Learned estimates of DFT results for real and hypothetical materials.

ML-r2SCAN meta-GGA run on CaCo2AlSi2 (Amm2) finished: G-modulus = 82 GPa